Neural-network predictions for known or invented materials (not calculations):

Ca2MgAs2 [Cmc21] | ML-r²SCAN+rVV10 | estimated gap slope with log volume 2.75 eV